Q: What does ML-DFT (r2SCAN) give for Y₆Ge₅Te [Cmcm]?
A: The daylight through a 10 nm film is 31.9 %.

Q: What does ML-DFT (r2SCAN) give for Ti₃Ge₇RuRh [Cmc2₁]?
A: The daylight through a 10 nm film is 17.1 %.